Compound  Theory  Remark  Dielectric constant κ (static)
amorphous H41C48Si11 at 2.298 g/cm³  ML-DFT-r2SCAN  a learned potential made the glass  7.6
amorphous TeO2-ZnO-SnO2-HfO2 (27 mol% ZnO, 14 mol% SnO2 and 14 mol% HfO2, balance TeO2)  ML-DFT-r2SCAN  a learned potential made the glass  16.2
amorphous Ga43Ge21Te36  ML-DFT-r2SCAN  a learned potential made the glass  18.5
amorphous La2O3-Nb2O5-ZnO-SiO2 (32.8 mol% La2O3, 19.8 mol% Nb2O5 and 13.7 mol% SiO2, balance ZnO)  ML-DFT-r2SCAN  a learned potential made the glass  20.7
amorphous HfO2-MgO-Lu2O3 (40.4 mol% MgO and 12.4 mol% Lu2O3, balance HfO2)  ML-DFT-r2SCAN  a learned potential made the glass  15.7
amorphous SiO2-ZnO-P2O5 (20 mol% ZnO and 5.3 mol% P2O5, balance SiO2)  ML-DFT-r2SCAN  a learned potential made the glass  4.82
amorphous Si0.93Zr0.07O1.8N0.14  ML-DFT-r2SCAN  a learned potential made the glass  4.55
amorphous SiO2-PbO (31 mol% PbO, balance SiO2)  ML-DFT-r2SCAN  a learned potential made the glass  8.0
amorphous Ge28Sb16S40Te16  ML-DFT-r2SCAN  a learned potential made the glass  19.5
amorphous In0.42Zn0.32Ga0.26O1.34  ML-DFT-r2SCAN  a learned potential made the glass  14.1
amorphous Zr62Ti33Ba5 oxide  ML-DFT-r2SCAN  a learned potential made the glass  24.2
amorphous Si65W35 oxynitride with 62% N  ML-DFT-r2SCAN  a learned potential made the glass  10.5
amorphous SiO2-La2O3-ZrO2 (28.9 mol% ZrO2 and 15.6 mol% La2O3, balance SiO2)  ML-DFT-r2SCAN  a learned potential made the glass  13.1
amorphous Zr77La23 oxide  ML-DFT-r2SCAN  a learned potential made the glass  24.4
amorphous Si53H18Cr18O11 at 2.209 g/cm³  ML-DFT-r2SCAN  a learned potential made the glass  13.8
amorphous Al2O3-CaO-SiO2 (37 mol% Al2O3 and 19.2 mol% SiO2, balance CaO)  ML-DFT-r2SCAN  a learned potential made the glass  9.0